Compound, Space group, Functional, Result
Mg3Ta6O11, P-3m1, "ML-r2SCAN, quasi-harmonic to first order", r²SCAN orientation-averaged coefficient of linear thermal expansion at 300 K 5.2 ×10⁻⁶ K⁻¹
Ru4Ni7Cu, P-3m1, "ML-r2SCAN, quasi-harmonic to first order", r²SCAN orientation-averaged coefficient of linear thermal expansion at 300 K 10.3 ×10⁻⁶ K⁻¹
In4AuSi2, R-3m, "ML-r2SCAN, quasi-harmonic to first order", r²SCAN orientation-averaged coefficient of linear thermal expansion at 300 K 16.3 ×10⁻⁶ K⁻¹
V3Si4Sn2, R-3m, "ML-r2SCAN, quasi-harmonic to first order", r²SCAN orientation-averaged coefficient of linear thermal expansion at 300 K 11.2 ×10⁻⁶ K⁻¹
Li6Te2S, I4/mmm, ML-r2SCAN+rVV10, average linear thermal expansivity at T = 300 K 26.9 ×10⁻⁶ K⁻¹
Li3Pd2F4, R-3m, "ML-r2SCAN, quasi-harmonic to first order", r²SCAN orientation-averaged coefficient of linear thermal expansion at 300 K 26.8 ×10⁻⁶ K⁻¹
TiNiB, Cmcm, "ML-r2SCAN, quasi-harmonic to first order", r²SCAN orientation-averaged coefficient of linear thermal expansion at 300 K 8.0 ×10⁻⁶ K⁻¹
VTeO4, P21/c, ML-r2SCAN+U, average linear thermal expansivity at T = 300 K 9.7 ×10⁻⁶ K⁻¹
Nb3Au2N2, R-3m, "ML-r2SCAN, quasi-harmonic to first order", r²SCAN orientation-averaged coefficient of linear thermal expansion at 300 K 9.2 ×10⁻⁶ K⁻¹
PdCd, Fd-3m, "ML-r2SCAN, quasi-harmonic to first order", r²SCAN orientation-averaged coefficient of linear thermal expansion at 300 K 15.7 ×10⁻⁶ K⁻¹
V4AlC3, P63/mmc, "ML-r2SCAN, quasi-harmonic to first order", r²SCAN orientation-averaged coefficient of linear thermal expansion at 300 K 6.5 ×10⁻⁶ K⁻¹
Sc3RuRh2Ga3, P-62m, "ML-r2SCAN, quasi-harmonic to first order", r²SCAN orientation-averaged coefficient of linear thermal expansion at 300 K 11.1 ×10⁻⁶ K⁻¹
Li5Tb4Si4O16F, C222, "ML-r2SCAN, quasi-harmonic to first order", r²SCAN orientation-averaged coefficient of linear thermal expansion at 300 K 8.6 ×10⁻⁶ K⁻¹
RaSrInSbO6, F-43m, "ML-r2SCAN, quasi-harmonic to first order", r²SCAN orientation-averaged coefficient of linear thermal expansion at 300 K 9.2 ×10⁻⁶ K⁻¹
Sr2Al5Si2IrRuPt4, Amm2, "ML-r2SCAN, quasi-harmonic to first order", r²SCAN orientation-averaged coefficient of linear thermal expansion at 300 K 9.0 ×10⁻⁶ K⁻¹
Y2ZrGa2, P4/mbm, "ML-r2SCAN, quasi-harmonic to first order", r²SCAN orientation-averaged coefficient of linear thermal expansion at 300 K 10.4 ×10⁻⁶ K⁻¹
Y6P3TeSe2, C2/m, ML-r2SCAN, average linear thermal expansivity at T = 300 K 10.6 ×10⁻⁶ K⁻¹
K5LiIn2NHS5, P-1, "ML-r2SCAN, quasi-harmonic to first order", r²SCAN orientation-averaged coefficient of linear thermal expansion at 300 K 27.1 ×10⁻⁶ K⁻¹
HfLaCu2, P1, "ML-r2SCAN, quasi-harmonic to first order", r²SCAN orientation-averaged coefficient of linear thermal expansion at 300 K 11.0 ×10⁻⁶ K⁻¹
TiZn4FeSn6O19, P-3m1, "ML-r2SCAN, quasi-harmonic to first order", r²SCAN orientation-averaged coefficient of linear thermal expansion at 300 K 6.6 ×10⁻⁶ K⁻¹
Sr2Si2Ni2MoWN3, P4/nmm, ML-r2SCAN, average linear thermal expansivity at T = 300 K 8.1 ×10⁻⁶ K⁻¹
Y11Pd9Hg4, Cmmm, "ML-r2SCAN, quasi-harmonic to first order", r²SCAN orientation-averaged coefficient of linear thermal expansion at 300 K 13.6 ×10⁻⁶ K⁻¹
SrSc2TiS6, C2/c, "ML-r2SCAN, quasi-harmonic to first order", r²SCAN orientation-averaged coefficient of linear thermal expansion at 300 K 12.1 ×10⁻⁶ K⁻¹
BGa3N4, Cm, ML-r2SCAN, average linear thermal expansivity at T = 300 K 4.2 ×10⁻⁶ K⁻¹